# A fitted model's guesses (not first-principles results)

| crystal | space group | functional | formation energy [eV per atom] |
|---|---|---|---|
| MgZnSiSe4 | I-4, #82 | ML-r²SCAN | -0.87 |